# Predictions of a model fitted to DFT for known or invented materials

Hf1 Nd1 Sb3 Sc1 Ti3 in R3m, No. 160 was studied in ML-r2SCAN+rVV10, where its formation energy from the elements equals -0.7 eV per atom.